Surrogate-model predictions

Within ML-estimated HSE06, H in an interstitial position paired with Co in an interstitial position in monoclinic hafnia (space group P2<sub>1</sub>/c, No. 14) is found to have a binding energy of the complex for (Co<sub>i</sub>-H<sub>i</sub>)<sup>2+</sup> from Co<sub>i</sub><sup>+</sup> + H<sub>i</sub><sup>+</sup> (positive = bound) of -0.01 eV.